formula  symmetry  system  theory  result
Nb5B2S2  Cmce  -  ML-r2SCAN  ν 0.271
BaTcN3  P6_3/mmc  -  ML-r2SCAN  ω_max 1000 cm-1
MgFe2O(BO3)2  R32  -  ML-r2SCAN+U  ω_max 1452 cm-1
SrLaTl2AgTe3Se4  P-1  at 300 K  ML-r2SCAN+rVV10  anharmonic linewidth/frequency (heat-capacity-weighted, %) 6.90
Sr4SeS3  R-3m  -  ML-HSE06  α_el 27.7 Å³ per formula unit
cubic Pt(111) deposited on hexagonal Ho(0001), fit 2  -  -  ML-r2SCAN+rVV10  smallest cross-interface atomic separation 2.60 Å
ScOs6Ga5  Cmmm  -  ML-r2SCAN  formation energy E_f calculated with spin–orbit coupling (SOC) -0.13 eV per atom
AlGeTe3  P-31m  -  ML-r2SCAN  ω_max 308 cm-1
CaNiZnF6  P-31c  -  ML-r2SCAN+U  highest longitudinal-optic mode frequency at the Brillouin zone centre 502 cm-1
TlBr2  Pnna  -  ML-r2SCAN+rVV10 shifted to the HSE06 gap  static electronic birefringence 0.046
Hg3Ga2Se6  Cmmm  -  ML-r2SCAN+rVV10 shifted to the HSE06 gap  static electronic birefringence 0.136
TaMo7Ge4Ni12  P4/mmm  -  ML-r2SCAN  mass density 10.2 g/cm^3
Ga3SbP3Se4N  R-3m  -  ML-r2SCAN+rVV10 shifted to the HSE06 gap  direct optical absorption coefficient α at λ = 589 nm 7.2 per μm
MnVI4  P2/m  -  ML-r2SCAN+U+rVV10  splitting between the top valence band and the next same-spin band 0.004 eV
manganese(II) arsenate (Mn3(AsO4)2)  P4_332  -  ML-r2SCAN+U  lowest energy among non-FM spin configurations, referenced to FM -18 meV per magnetic atom
NdGa2Mg2  I4/mmm  -  ML-r2SCAN  Re(ε) at 633 nm -4.6